Machine-learning estimates, not calculations

## 3C-silicon carbide [F-43m, No. 216], pair made of a Mg dopant on a Si site and the Li interstitial
estimated hybrid DFT (HSE06) results
binding energy (positive if they attract) (Mg_Si(0) + Li_i(+1) → Mg_Si–Li_i(+1)): 0.56 eV

## beta-Ga2O3 [C2/m], W on Ga's site next to interstitial Ga
ML-estimated hybrid DFT (HSE06) results
remark: shallow levels aren't counted
transition level above valence band (+6/+5): 1.02 eV

## IGZO [P2/m, No. 10], pair made of a Mn dopant on a Zn site and a S dopant on an O site, long-range-ordered alloy
ML-hybrid DFT (HSE06) results
remark: shallow levels aren't counted
transition level below conduction band (+3/+2): 2.4 eV

## polar orthorhombic hafnium oxide, Ti hopping between interstitial positions, q=0
ML-estimated DFT (r2SCAN) results
migration barrier: 2.32 eV